Rough figures, taken from calculations and perturbed at random.

We report the approximate r2SCAN E_rel (replacing As, In0.5Ga0.5As atomic layer 3, ref. main interface site) for the S-on-As substitutional defect at the interface of In0.5Al0.5As on (001)-oriented In0.5Ga0.5As (1.44×10¹⁴ cm⁻²) as 0.04 eV.
With approximate HSE06, the binding energy for E_F at the CBM (positive if bound) for a defect pair of hydrogen in an interstitial position and substitutional nitrogen on the oxygen site (H(i)–N(O)) in beta-Ga2O3 is 1.56 eV.
For diffusion of the Y(Sn)-V(Sn) complex in SnO2 (P42/mnm, rutile, q = -5) (remark: r2SCAN's barrier changed by -0.40 eV from the smaller supercell to the larger, so it may not be converged in the cell's size; The guest and the vacancy have formal charges of one sign, so they may repel, and be kept together only by the definition), the approximate r2SCAN highest saddle-point energy for solute jumps is 2.36 eV.
Going by approximate HSE06+SOC, the valence band offset ΔE_v (positive if lower in the second layer) for the interface of GaAsP (P fraction 0.125) with InAlP (In fraction 0.5625), (001) orientation, at the in-plane lattice constant of GaAs should be about 0.79 eV.
In the approximate r2SCAN description of a defect pair of an oxygen vacancy and substitutional aluminum on the gallium site (VO–AlGa) in InGaZnO4 (P2/m, alloy in an ordered configuration), the metastable transition level ε(+1/0) measured from the VBM is 1.60 eV.
The approximate HSE06 metastable transition level ε(0/-1) measured down from the CBM for a defect pair of nitrogen on the boron site and boron on the nitrogen site (NB–BN) in h-BN (P63/mmc) is 0.6 eV.
For a defect pair of substitutional nitrogen on the oxygen site and substitutional aluminum on the indium site (NO–AlIn) in c-In2O3, we find the approximate r2SCAN transition level ε(+1/0) measured from the VBM to be 0.67 eV.
The binding energy for neutral pair from neutral constituents (positive if bound) that approximate HSE06 assigns to a defect pair of substitutional nitrogen on the oxygen site and substitutional boron on the silicon site (NO–BSi) in HfSiO4 (I41/amd) is 1.4 eV.
In this work, the transition level ε(+1/-3) measured from the VBM for a defect pair of substitutional nitrogen on the oxygen site and substitutional carbon on the oxygen site (NO–CO) in monoclinic HfO2 (remark: a level of C_O–N_O may be missing) at the approximate r2SCAN level is about 2.69 eV.
Q: What is the approximate r2SCAN E_seg at the most stable site for Au with Br in solid solution (600 K)? A: about -0.45 eV.
With the approximate r2SCAN functional, the E(solute at interface) − E(solute in bulk Al0.5Ga0.5As) for Sb in place of As at the interface of Al0.5Ga0.5As on GaAs(001) (1.56×10¹⁴ per cm²) works out to -0.16 eV.
If approximate r2SCAN is used for a defect pair of substitutional magnesium on the zinc site and substitutional fluorine on the oxygen site (MgZn–FO) in InGaZnO4 (P2/m, alloy in an ordered configuration), the resulting relative energy of the most stable configuration found at 3.85 Å separation (q = +1, closest pair set to zero) is -0.14 eV.
Question: For monolayer SnS stacked on monolayer ZrNCl (remark: unreliable, as it has next to no gap; this method failed a lab check: barrier for holes), what is the valence band offset ΔE_v (positive if lower in the top layer) in approximate r²SCAN+rVV10 with HSE06 band edges? Answer: -2.80 eV.
The entry for Sc_Ga or Sc_In at the In0.5Ga0.5P/GaAs(001) interface (0.78×10¹⁴ cm⁻²) records the approximate r2SCAN E(solute at interface) − E(solute in bulk In0.5Ga0.5P) as 0.0 eV.
The approximate r²SCAN+rVV10 with HSE06 band edges number for the conduction band offset ΔE_c (positive if lower in the substrate) of Ia-3 In2O3(100) on P21/c La2SiO5(100) is about -3.68 eV.
For a system consisting of a trigonal Te (10-10)/cubic ZnS (110) stack, the approximate r²SCAN+rVV10 with HSE06 band edges valence band offset ΔE_v (positive if lower in the substrate) is 1.53 eV.
